Calculated results with some random noise added

compound	symmetry	system	theory	remark	result
baddeleyite (zirconium dioxide)	-	V_O–Y_Zr	approximate HSE	-	association energy (neutral pair from neutral constituents, > 0 is attractive) 3.61 eV
ferroelectric orthorhombic hafnia	-	Oᵢ–Ti_Hf	approximate HSE	Ti_Hf–O_i(-6) may not be converged	association energy (Fermi energy at the conduction band edge, > 0 is attractive) 0.07 eV
GaN (gallium nitride)	-	Mn_Ga–C_N	approximate HSE	-	association energy (C_N′ + Mn_Ga• ⇌ (C_N–Mn_Ga)×, > 0 is attractive) 0.86 eV
zinc blende GeSi	F4̄3m	V_Si–C_Si, long-range-ordered alloy	approximate HSE	C_Si–v_Si can rearrange into a lower defect; C_Si(0) can rearrange into a lower defect	association energy (Fermi energy at the valence band edge, > 0 is attractive) 0.25 eV
AlN (aluminum nitride)	-	Ti_Al–Li_Al	approximate HSE	-	association energy (Li_Al× + Ti_Al• ⇌ (Li_Al–Ti_Al)•, > 0 is attractive) 0.35 eV
diamond cubic Si	Fd-3m	Al on Si's site next to Au on Si's site	approximate HSE	-	association energy (Al_Si′ + Au_Si• ⇌ (Al_Si–Au_Si)×, > 0 is attractive) 1.29 eV
HfZrO₄ (HZO)	Pc	V_O–Al_Zr, long-range-ordered alloy	approximate HSE	-	association energy (Al_Zr′ + V_O• ⇌ (Al_Zr–V_O)×, > 0 is attractive) 1.16 eV
beta-gallium(III) oxide	C2/m	Ti_Ga–N_O	approximate HSE	-	association energy (neutral pair from neutral constituents, > 0 is attractive) 1.48 eV
diamond-cubic Ge	Fd-3m	B on Ge's site next to Ga on Ge's site	approximate HSE	-	association energy (Fermi energy at mid-gap, > 0 is attractive) -0.48 eV
cubic Sc2O3	Ia-3	Mg on Sc's site next to Mg on Sc's site	approximate HSE	the host may rearrange around Mg_Sc–Mg_Sc(+2); the host may rearrange around Mg_Sc(+1)	association energy (Mg_Sc• + Mg_Sc• ⇌ (Mg_Sc–Mg_Sc)••, > 0 is attractive) 0.52 eV
alpha-aluminum oxide	-	Cuᵢ–Zn_Al	approximate HSE	Zn_Al–Cu_i can rearrange into a lower defect	association energy (Zn_Al′ + Cuᵢ• ⇌ (Zn_Al–Cuᵢ)×, > 0 is attractive) 0.81 eV
zinc-blende GaAs	F-43m	Si on As's site next to Si on As's site	approximate HSE	-	association energy (neutral pair from neutral constituents, > 0 is attractive) 0.37 eV
HfSiO4	I41/amd	La on Hf's site next to La on Hf's site	approximate HSE	-	association energy (La_Hf× + La_Hf• ⇌ (La_Hf–La_Hf)•, > 0 is attractive) 0.18 eV
4H-silicon carbide	-	V_C–Ga_Si	approximate HSE	-	association energy (Ga_Si′ + V_C• ⇌ (Ga_Si–V_C)×, > 0 is attractive) 1.83 eV
InP (indium phosphide)	-	Zn_In–O_P	approximate HSE	-	association energy (neutral pair from neutral constituents, > 0 is attractive) 2.37 eV
ZnTe (zinc telluride)	-	V_Zn–N_Te	approximate HSE	N_Te–v_Zn can rearrange into a lower defect	association energy (N_Te′ + V_Zn× + h⁺ ⇌ (N_Te–V_Zn)×, > 0 is attractive) -0.11 eV
tetragonal STO	I4/mcm	Hᵢ–F_O	approximate HSE	sensitive to the host's soft mode; the perfect host can distort, which the reference lacks	association energy (F_O• + Hᵢ• ⇌ (F_O–Hᵢ)••, > 0 is attractive) -0.38 eV
α-tin monoxide	-	Hᵢ–Ga_Sn	approximate HSE	-	association energy (Fermi energy at the valence band edge, > 0 is attractive) 1.25 eV
2H-tungsten disulfide	-	V_W–V_W	approximate HSE	v_W–v_W(-3) may not be converged	association energy (V_W′′ + V_W′ ⇌ (V_W–V_W)′′′, > 0 is attractive) 1.81 eV
ZnO (zinc oxide)	-	V_Zn–Ag_Zn	approximate HSE	-	association energy (Ag_Zn′ + V_Zn′′ ⇌ (Ag_Zn–V_Zn)′′′, > 0 is attractive) -0.65 eV
InGaZnO₄ (IGZO)	P2/m	Fᵢ–Si_Ga, long-range-ordered alloy	approximate HSE	Si_Ga–F_i(+2) can rearrange into a lower defect; Si_Ga–F_i can rearrange into a lower defect; the host may rearrange around Si_Ga–F_i(+2); F_i can rearrange into a lower defect	association energy (Fermi energy at the valence band edge, > 0 is attractive) -0.27 eV
2H-tungsten diselenide	-	Ta_W–N_Se	approximate HSE	-	association energy (N_Se′ + Ta_W′ ⇌ (N_Se–Ta_W)′′, > 0 is attractive) -0.28 eV
rhombohedral LAO	R3̄c	Sr_La–Si_Al	approximate HSE	-	association energy (Si_Al• + Sr_La′ ⇌ (Si_Al–Sr_La)×, > 0 is attractive) 0.19 eV
CuAu-I ordered InGaAs2	P-4m2	C on As's site next to Si on Ga's site, an ordered alloy	approximate HSE	C_As–Si_Ga(0) can rearrange into a lower defect	association energy (C_As′ + Si_Ga• ⇌ (C_As–Si_Ga)×, > 0 is attractive) 0.26 eV
α-quartz GeO2	P3121	Hf on Ge's site next to Si on Ge's site	approximate HSE	-	association energy (Hf_Ge× + Si_Ge× ⇌ (Hf_Ge–Si_Ge)×, > 0 is attractive) -0.15 eV
zinc blende ZnS	F4̄3m	V_Zn–V_S	approximate HSE	-	association energy (V_S× + V_Zn′′ ⇌ (V_S–V_Zn)′′, > 0 is attractive) 1.03 eV
GaP (gallium phosphide)	-	V_P–Si_Ga	approximate HSE	Si_Ga–v_P can rearrange into a lower defect; v_P can rearrange into a lower defect	association energy (Si_Ga• + V_P• ⇌ (Si_Ga–V_P)••, > 0 is attractive) -0.28 eV
beta-silicon nitride	-	Mg_Si–Al_Si	approximate HSE	-	association energy (Al_Si× + Mg_Si′ ⇌ (Al_Si–Mg_Si)′, > 0 is attractive) 0.42 eV
hexagonal La2O3	P-3m1	Si on La's site next to Sr on La's site	approximate HSE	the host may rearrange around Si_La–Sr_La(+2); the host may rearrange around Sr_La(+1)	association energy (Si_La• + Sr_La• ⇌ (Si_La–Sr_La)••, > 0 is attractive) 0.42 eV
h-BN	P63/mmc	Al on B's site next to Mg on B's site	approximate HSE	Al_B–Mg_B(+1) has rearranged away from the named sites	association energy (Fermi energy at the valence band edge, > 0 is attractive) 0.83 eV
rutile TiO2	P42/mnm	F on O's site next to a vacancy of Ti	approximate HSE	sensitive to the host's soft mode; F_O–v_Ti(+2) can rearrange into a lower defect; the host may rearrange around F_O–v_Ti(+2); a lower state of F_O–v_Ti(+2) may be missing; F_O–v_Ti can rearrange into a lower defect; the host may rearrange around v_Ti(0)	association energy (F_O• + V_Ti× + h⁺ ⇌ (F_O–V_Ti)••, > 0 is attractive) 0.82 eV